Every entry in this file is a machine-learned estimate of what the listed functional would return, not a calculated or measured result. Some random noise has been added.

ML-predicted HSE06 puts the binding energy of the complex (energy released on pairing) for neutral defects for Te on O's site next to interstitial B in cubic Y2O3 (Ia-3) at 0.3 eV.
Within the ML-predicted r²SCAN approximation, the impurity-modified work of separation for Pb(111) in contact with RuB₂(110) across an interface containing an amount of nitrogen equivalent to 0.40 ML (remark: not checked against measurements) takes the value 1.13 J m⁻².
Note that the ML-predicted HSE06 Eb (positive means attraction) for neutral defects for a defect pair of yttrium on a lattice site and the oxygen interstitial in Si-I is about 1.12 eV.
Estimated interstitial trapping energy for the complex formed when the sulfur interstitial joins the vacancy-centred Si2V cluster in germanium (remark: all defects neutral) (ML-predicted HSE06): 3.62 eV.
Result for a boron substitutional on germanium neighboring the palladium interstitial in zinc-blende Si$_{0.5}$Ge$_{0.5}$ (an ordered alloy), ML-predicted HSE06 level, association energy (neutral pair from neutral constituents, positive if bound): about 1.1 eV.
Our ML-predicted r²SCAN+rVV10 estimate of the relaxed separation energy per unit area for Ir(111) deposited over 3/4 ML of sulfur on ZnAl₂O₄(001) (remark: this method failed a lab check: a work of adhesion's change between two substrates) is 0.4 J m⁻².
For the fluorine interstitial at the interface of PtGe (MnP type) on Si(100) (remark: an idealized interface), the dopant segregation energy (positive if the dopant prefers the semiconductor interior to every interface site) at the ML-predicted r²SCAN level of theory is -1.13 eV.
Property: pair dissociation energy (energy needed to split the neutral pair into isolated neutral defects); system: a defect pair in single-layer MoTe₂ with one chromium atom adsorbed on the sheet next to one zinc atom in place of a host Te atom; ML-predicted HSE06 value: 0.6 eV.
For the complex binding energy for neutral pair from neutral constituents (isolated defects minus complex) of F incorporated on the O sublattice next to Li incorporated on the La sublattice in hexagonal La2O3 (P-3m1), ML-predicted HSE06 yields 4.6 eV.
The ML-predicted HSE06 data give the binding energy (positive if they attract) (between neutral defects) for the complex formed by an interstitial Fe atom and an As-on-Se substitution in zinc(II) selenide (ZnSe) as 2.68 eV.
The ML-predicted r²SCAN number for the interface segregation energy of the NiZn (relaxed from COD 1538139)/Si(100) interface with the selenium-on-Si substitution (remark: an idealized interface) is -1.32 eV.
ML-predicted HSE06 binding energy of the complex (positive means attraction) for neutral defects for a complex of a substitutional Zr atom and the O interstitial (Zr_{Si}–Oᵢ) in Si: about 1.53 eV.
